Calculated results with some random noise added

## HfO2 (space group Pca21), Sr on Hf's site next to Sr on Hf's site
approximate HSE06 results
remark: the host may rearrange around Sr_Hf–Sr_Hf(+2); the host may rearrange around Sr_Hf(+1)
binding energy (positive if they attract) (Sr_Hf(+1) + Sr_Hf(+1) → Sr_Hf–Sr_Hf(+2)): -0.22 eV